None of the values below was calculated or measured; each is a machine-learned estimate of what the named method would yield. Some random noise has been added.

As for a substitutional zinc atom at the junction of NbGe₂ and Si(111) (remark: an idealized interface), the best-site segregation energy (interface minus semiconductor interior) with ML-DFT-r2SCAN comes out at -1.79 eV.
What does ML-DFT-r2SCAN give for the segregation energy (final minus initial energy as the dopant leaves the semiconductor interior for the best interface site) of an interface between NbSi₂ (CrSi2 type) and SiGe(100) containing interstitial boron (remark: an idealized interface)? -4.02 eV.
Checked the ML-DFT-r2SCAN segregation energy (energy change on moving the dopant from inside the semiconductor to its most stable interface site) for a single gold interstitial at the Si(110) face beneath a layer of NiAl (CsCl type) (remark: an idealized interface) and got about -2.64 eV.
Turning to selenium at a site normally held by Si at the interface that Si(111) forms with K (remark: an idealized interface), the ML-DFT-r2SCAN interfacial segregation energy (energy at the preferred interface site, taking the semiconductor interior as zero) amounts to -3.0 eV.
Estimated segregation energy (energy change on moving the dopant from inside the semiconductor to its most stable interface site) for scandium at an interstitial site at the interface between HfGe₂ (C49) and Ge(100) (remark: an idealized interface) (ML-DFT-r2SCAN): -2.1 eV.
The short answer is that the ML-DFT-r2SCAN segregation energy for selenium occupying one Si site where Ga₂O₃ meets Si(100) (remark: an idealized interface; a learned potential made the glass) is about -1.2 eV.
Method: ML-DFT-r2SCAN; property: segregation energy (final minus initial energy as the dopant leaves the semiconductor interior for the best interface site); structure: the Mo_i defect at the interface that SiGe(100) forms with Tl (remark: an idealized interface); value: -0.5 eV.
Going by ML-DFT-r2SCAN, the interfacial segregation energy for an interface between Rh₂Si (Co2Si type) and Si(111) containing the Te_Si substitutional defect (remark: an idealized interface) should be about -1.75 eV.
Within ML-DFT-r2SCAN, the interface segregation energy for the Sc (hcp)/Si(100) heterointerface hosting selenium on a host lattice site (remark: an idealized interface) comes to -2.8 eV.
Q: What is the ML-DFT-r2SCAN minimum segregation energy (interface minus semiconductor interior, at the most favourable site) for an extra nickel atom between lattice sites where TiAl₂ meets Si(110) (remark: an idealized interface)? A: -1.32 eV.
With exchange and correlation described by ML-DFT-r2SCAN, the minimum segregation energy (interface minus semiconductor interior, at the most favourable site) for bismuth on the Si sublattice at the plane of contact between ScAg and SiGe(100) (remark: an idealized interface) is -1.2 eV.
Note on a substitutional germanium atom located at the Si(110)/PdCu₃ (relaxed from COD 5910109) boundary (remark: an idealized interface): best-site segregation energy with ML-DFT-r2SCAN is about 0.05 eV.
For interstitial fluorine at the plane of contact between Al and Si(110) (remark: an idealized interface), we find the ML-DFT-r2SCAN minimum segregation energy (interface minus semiconductor interior, at the most favourable site) to be -2.1 eV.
In the ML-DFT-r2SCAN description of a substitutional selenium atom at the interface that Si(100) forms with Sc₀.₆La₀.₄O₁.₅ (remark: an idealized interface; a learned potential made the glass), the segregation energy (dopant energy at the best interface site minus that inside the semiconductor) is -1.24 eV.
Using ML-DFT-r2SCAN, we find that the solute segregation energy (energy with the dopant at its preferred interface site less that with it in the semiconductor) for TaCr₂ on Si(111) with substitutional bismuth on the Si site at the interface (remark: an idealized interface) is about -0.6 eV.
For a system consisting of aluminum on the Ge sublattice at the Ge(100) face beneath a layer of ZrGe (remark: an idealized interface), the ML-DFT-r2SCAN interfacial segregation energy is about -0.71 eV.
As for one platinum atom in an interstitial position at the interface that Si(100) forms with W (bcc) (remark: an idealized interface), the interfacial segregation energy with ML-DFT-r2SCAN comes out at -2.3 eV.
Method: ML-DFT-r2SCAN; property: interface segregation energy (lowest-energy interface site minus semiconductor bulk site); structure: gold at an interstitial site at the junction of La₀.₆Sc₀.₄O₁.₅ and SiGe(100) (remark: an idealized interface; a learned potential made the glass); value: -1.22 eV.
